Surrogate-model predictions

tetragonal strontium titanium trioxide, copper-vacancy pair (CuSr–VSr) | ML-estimated HSE06 | association energy (energy released on pairing) for Fermi level at the conduction band minimum: -0.04 eV
monoclinic ZrO2 (space group P21/c), La on Zr's site next to O on Zr's site | surrogate HSE06 | association energy (energy released on pairing) for Fermi level at the conduction band minimum: 0.15 eV